Crystal; Symmetry; Case; Functional; Remark; Result
ruthenium (0001)/lithium metasilicate (100) stack; -; -; ML-r²SCAN+rVV10; this method failed a lab check; ideal work of separation 0.61 J/m2
gallium(I) selenide; No. 157; single Ga ↔ Se site swap, charge: 0; ML-r²SCAN+rVV10; -; formation energy of a pair of neighbouring anti-site defects 1.02 eV